# Properties predicted by machine learning for possibly hypothetical materials (not simulated directly)

CuO<sub>11</sub>Si<sub>4</sub> [Fdd2] by ML-DFT-r2SCAN → magnetization 0.048 T
Lu<sub>4</sub>S<sub>4</sub>Se<sub>3</sub> [C2/m] by ML-r2SCAN+rVV10 shifted to the HSE06 gap → long-wavelength limit of the optical refractive index n<sub>∞</sub> 2.55
AlInN<sub>2</sub>Sc<sub>4</sub> [P-6m2] by ML-DFT-r2SCAN → reflectance (λ = 633 nm) 47.3 %
Y<sub>2</sub>SnS<sub>4</sub> (yttrium tin sulfide) [C2/m] by ML-r2SCAN+rVV10 shifted to the HSE06 gap → optical absorption edge at 10 μm⁻¹ (direct transitions only) 2.68 eV